Estimates, from a fitted model

# ML-estimated bulk modulus B [gigapascals]
Hf₂CoC, 176
CdV₄Co₃O₁₄, 97
La₀.₉₉Ce₀.₀₁H₂.₉, 68
Mn₂FeVSe₆, 43.1
SrBa₂ReO₆ (No. 225), 118
SrMg₃Ti₄O₁₂, 181
TaGd₃Al₈, 90
LiPPd, 92